Estimates, from a fitted model

Columns: ML-estimated energy gap [eV]; ML-estimated highest Raman-active frequency [cm⁻¹]
Ag0.92Na0.08Cl is 3.05 195
Cu1.8Bi0.2O is 2.09 603
HgGePd2S4 is 1.53 411
Na2Sr0.8Ba0.2SnS4 is 3.07 363
Gd4SbInTe9 is 0.62 179
monoclinic Sc8Te14.7S0.3 (C2/c, #15) is 0.32 248
Li2Si(AuS2)2 is 2.89 554
Cu0.35Ag0.15GePb1.75S4 is 1.61 430
AsSr (P63/mmc) is 0.71 225
Na10Hg4Ge4S17 is 2.62 432
Hg2N2S3Br4 is 2.63 1112
YRe2C9O9 is 3.79 2074
CsTbHgSe3 is 2.45 220
SrMg(OH)4·H2O is 6.23 4080
KBr0.98Pd0.02 is 6.25 119
Cs2Fe3Se4 is 0.88 290
CaCd0.03Zn0.97Sn2P4 is 1.46 361
rhombohedral CaSnAs2 (R-3m, #166) is 0.83 230
Ga0.9Al2.1Si0.0003N3 is 5.01 776
InGa0.92Sc0.08Zn2O5 is 3.23 665
NdSi3Bi2IO10 is 3.31 1030
BaZr4(AsO4)6 is 4.96 1008
Pb2SnNb0.33Sb0.67O6.5 is 3.28 798
Pb3As2S8 is 1.86 431